Q: What does ML-HSE06 + spin-orbit coupling give for InAs0.8125P0.1875/GaSb on InP(001) (remark: this method failed a lab check)?
A: The conduction-band edge of GaSb above that of InAs0.8125P0.1875 is 0.95 eV.